Output of a DFT surrogate for materials that may not exist (not calculations).

ML-HSE06 + spin-orbit coupling predicts that the junction between In0.375Ga0.625As0.3125P0.6875 and AlP0.4375As0.5625 grown on GaAs(001) (remark: this method failed a lab check) has a VBM of In0.375Ga0.625As0.3125P0.6875 relative to AlAs0.5625P0.4375 of 0.4 eV.

ML-HSE06 + spin-orbit coupling predicts that CdS0.3125Se0.4375Te0.25/InAs0.8125Sb0.1875 on InP(001) (remark: this method failed a lab check) has a VBM of CdS0.3125Se0.4375Te0.25 relative to InAs0.8125Sb0.1875 of -0.8 eV.

ML-HSE06 + spin-orbit coupling gives the junction between Ga0.375In0.625As and InP grown on GaSb(001) (remark: this method failed a lab check) a VBM of In0.625Ga0.375As relative to InP of 0.4 eV.

ML-HSE06 + spin-orbit coupling gives the junction between AlP0.1875As0.8125 and Al0.375Ga0.625As0.625P0.375 grown on AlP(001) (remark: this method failed a lab check) a VBM of AlAs0.8125P0.1875 relative to Al0.375Ga0.625As0.625P0.375 of -0.3 eV.

ML-HSE06 + spin-orbit coupling predicts that the junction between Al0.3125Ga0.6875As0.9375P0.0625 and Ge grown on GaAs(001) (remark: this method failed a lab check) has a VBM of Al0.3125Ga0.6875As0.9375P0.0625 relative to Ge of -0.8 eV.

ML-HSE06 + spin-orbit coupling predicts that the junction between In0.25Ga0.75As0.625P0.375 and Ge grown on Si(001) (remark: this method failed a lab check) has a VBM of In0.25Ga0.75As0.625P0.375 relative to Ge of -0.7 eV.

ML-HSE06 + spin-orbit coupling gives In0.1875Ga0.8125As0.0625Sb0.9375/In0.5Al0.5As on InAs(001) (remark: this method failed a lab check) a VBM of In0.1875Ga0.8125As0.0625Sb0.9375 relative to In0.5Al0.5As of 0.8 eV.

ML-HSE06 + spin-orbit coupling gives the junction between Sn0.0625Ge0.9375 and GaAs grown on Si0.75Ge0.25(001) (remark: this method failed a lab check) a VBM of Ge0.9375Sn0.0625 relative to GaAs of 0.7 eV.